This document contains no calculations or measurements, only machine-learned estimates of what each named method would give. Some random noise has been added.

Entry for the Au_i defect in the first coordination shell of interstitial Mn in CdTe: estimated HSE06 neutral binding energy (referenced to the two isolated neutral defects, positive if pairing is favoured) = 1.52 eV.
Property: binding energy (cost of moving the two defects far apart, all species neutral); system: the 1NN complex of a single Co interstitial with the Zr_Ge substitutional defect in GeO2 (P3121); estimated HSE06 value: 1.19 eV.
Estimated HSE06 | rutile TiO2 containing an interstitial Ag atom and the N interstitial as nearest neighbours | pair binding energy (energy of the isolated neutral defects minus that of the neutral pair) | 2.5 eV
For the pairing energy (isolated neutral defects minus neutral pair, positive if bound) of Bi occupying one O site paired with Te substituting for O at nearest-neighbour distance in La2O3, estimated HSE06 yields 0.1 eV.
Evaluating the pair binding strength (energy by which the neutral pair lies below its separate neutral constituents) for the first-neighbour pair formed by one Cr atom in an interstitial position and P at a site normally held by Hf in monoclinic HfO2 with estimated HSE06 gives about 4.07 eV.
Checked the estimated HSE06 pair dissociation energy (energy needed to split the neutral pair into isolated neutral defects) for bulk 2H-WSe2 with interstitial Ni sitting right next to Cr on the W sublattice and got 1.28 eV.
In the estimated HSE06 description of substitutional Ru on the Sc site paired with Pt on the Sc sublattice at nearest-neighbour distance in Sc2O3 (Ia-3), the binding energy (separated minus paired, all defects neutral) is 0.16 eV.
Using estimated HSE06, we find that the neutral-pair binding energy for an extra Fe atom between lattice sites and a single Bi atom replacing Hf in adjacent positions in the HfO2 (P21/c) lattice is 1.51 eV.
Estimated HSE06 predicts the defect binding energy (pair and separate parts all uncharged, positive means bound) for an interstitial N atom directly beside Sb on the C sublattice in C (Fd-3m) to be 4.33 eV.
The table lists the estimated HSE06 neutral complex binding energy for C at a site normally held by Se and an adsorbed Mn atom on neighbouring sites in monolayer WSe2 as about 2.5 eV.
Going by estimated HSE06, the defect-pair binding energy for one Pd atom in place of a host Si atom and Na at an interstitial site on neighbouring sites in SiC (P63mc) (remark: all defects neutral) should be 3.4 eV.
For a complex of Nb on the In sublattice and the Sn_In substitutional defect at nearest-neighbour separation in bixbyite In2O3, we find the estimated HSE06 complex binding energy (sum of the two neutral formation energies minus that of the neutral pair) to be -0.8 eV.
With the estimated HSE06 functional, the defect-pair binding energy for orthorhombic Si2N2O with vanadium at a site normally held by Si sitting right next to a single As atom replacing O (remark: all defects neutral) works out to 3.98 eV.
